Estimated by a model fitted to DFT

1. orthorhombic HfSi<sub>2</sub> (010)/tetragonal ZnGa<sub>2</sub>S<sub>4</sub> (100): estimated r2SCAN+rVV10 (remark: this method failed a lab check: work of separation) work of interfacial separation 1.67 J m⁻²
2. Al(111) on B-ended MoB2(0001) (rhombohedral MoB2 structure): estimated r2SCAN+rVV10 (remark: this method has passed no lab check, and failed one on pairs that react) work of separation (WoS) 2.48 J m⁻²
3. hexagonal Ti (10-10)/α-Ga (001): estimated r2SCAN+rVV10 work of interfacial separation 3.22 J m⁻²
4. MAX-phase V<sub>2</sub>GaC (0001)/monoclinic HfS<sub>3</sub> (001): estimated r2SCAN+rVV10 (remark: this method failed a lab check: work of separation) work of interfacial separation 3.38 J m⁻²
5. Fd-3m TiW(100) [bcc (100)] on Fm-3m TiN(100): estimated r2SCAN+rVV10 work of interfacial separation 2.38 J m⁻²
6. B2 TmTl (111)/rhombohedral MgAl<sub>2</sub>Se<sub>4</sub> (0001): estimated r2SCAN+rVV10 (remark: this method failed a lab check: work of separation) work of interfacial separation 0.87 J m⁻²
7. orthorhombic YSi (001)/tetragonal NbAs (101): estimated r2SCAN+rVV10 work of interfacial separation 2.06 J m⁻²
8. barium hexafluorostannate (11-20) [R-3] with a gallium antimonide (110) [F-43m] overlayer: estimated r2SCAN+rVV10 work of interfacial separation 0.22 J m⁻²